Machine-learning estimates, not calculations

| Crystal | Method | Remark | Work of separation [J/m²] |
|---|---|---|---|
| B35 CoSn(10-10)/body-centered cubic Mo(110) junction | ML-estimated r2SCAN+rVV10 | - | 4.06 |
| Im-3m W(110) on P4/mmm FePt(001) | ML-estimated r2SCAN+rVV10 | - | 5.73 |
| hexagonal TaSi2(0001)/trigonal CaZn2P2(0001) junction | ML-estimated r2SCAN+rVV10 | this method failed a lab check: work of separation | 1.67 |
| cubic RuAl(100)/β-BaB2O4(11-20) junction | ML-estimated r2SCAN+rVV10 | this method failed a lab check: work of separation | 1.24 |
| 3C-Ag(100)/cubic CsPbBr3(100) junction | ML-estimated r2SCAN+rVV10 | this method failed a lab check: work of separation | 0.65 |
| cubic ScPt(111)/B3 BeTe(110) junction | ML-estimated r2SCAN+rVV10 | this method failed a lab check: work of separation | 1.32 |
| Pb(001)–V-terminated cubic perovskite-structured SrVO3(001) interface | ML-estimated r2SCAN+rVV10 | this method has passed no lab check, and failed one on pairs that react | 0.59 |
| cubic MgPd(111)/cubic HfRu(110) junction | ML-estimated r2SCAN+rVV10 | - | 3.26 |
| cubic La(100)/orthorhombic GeAsSe(001) junction | ML-estimated r2SCAN+rVV10 | this method failed a lab check: work of separation | 2.6 |
| Fm-3m ErSb(100) on Pa-3 PtAs2(100) | ML-estimated r2SCAN+rVV10 | this method failed a lab check: work of separation | 1.4 |
| cubic LuPd(110)/orthorhombic Zn2SnO4(010) [spinel (110)] junction | ML-estimated r2SCAN+rVV10 | this method failed a lab check: work of separation | 4.19 |
| rhombohedral Ti8C5(01-12)/tetragonal FeNi(101) junction | ML-estimated r2SCAN+rVV10 | - | 3.5 |